Estimates for ideal, clean interfaces

Crystal  Theory  Remark  W_sep [J m-2]
half-Heusler TmNiSb(110) with a cubic ZrN(100) overlayer  estimated r2SCAN+rVV10  this method failed a lab check: work of separation  1.78
R-3c LaAlO3(10-14) on F-43m HoNiSb(110)  estimated r2SCAN+rVV10  -  1.37
Sc(0001)/CaF2(111) (fluorite type)  estimated r2SCAN+rVV10  this method failed a lab check: a work of adhesion's change between two substrates  0.75
fluorite CaF2(110) with a tetragonal Hf3Ge(110) overlayer  estimated r2SCAN+rVV10  this method failed a lab check: work of separation  1.28